Estimated by a model fitted to DFT

compound; functional; remark; W_sep [J/m²]
Fm-3m Au (110)/Pm-3n Mo3Ga (110); estimated r2SCAN+rVV10; -; 4.05
R-3m Cs2O(0001) on I4/mmm Sr4P2O(101); estimated r2SCAN+rVV10; -; 0.41
P-3m1 Li2CeP2 (0001)/Immm K2PtS2 (011); estimated r2SCAN+rVV10; -; 0.46
Pnma Pd3B (001)/Pnma YFeO3 (100); estimated r2SCAN+rVV10; this method failed a lab check: work of separation; 2.21